{"compound": "YLuO3/K0.5Na0.5NbO3 interface on a (001) La0.5Bi0.5GaO3 substrate", "method": "an ML model of a dielectric-dependent hybrid + SOC", "remark": "this method failed a lab check", "conduction-band edge of K0.5Na0.5NbO3 above that of YLuO3 [eV]": -3.73}
{"compound": "KTa0.75Nb0.25O3/LaIn0.25Y0.75O3 interface on a (001) SrZrO3 substrate", "method": "an ML model of a dielectric-dependent hybrid + SOC", "remark": "this method failed a lab check", "conduction-band edge of LaIn0.25Y0.75O3 above that of KTa0.75Nb0.25O3 [eV]": 2.91}
{"compound": "KTaO3/Ba0.5Pb0.5Hf0.25Ti0.75O3 interface on a (001) LaScO3 substrate", "method": "an ML model of a dielectric-dependent hybrid + SOC", "remark": "this method failed a lab check", "conduction-band edge of Ba0.5Pb0.5Hf0.25Ti0.75O3 above that of KTaO3 [eV]": -0.28}
{"compound": "YAl0.25In0.75O3/Sr0.5Ca0.5ZrO3 interface on a (001) LaAl0.5Lu0.5O3 substrate", "method": "an ML model of a dielectric-dependent hybrid + SOC", "remark": "this method failed a lab check", "conduction-band edge of Sr0.5Ca0.5ZrO3 above that of YAl0.25In0.75O3 [eV]": 0.11}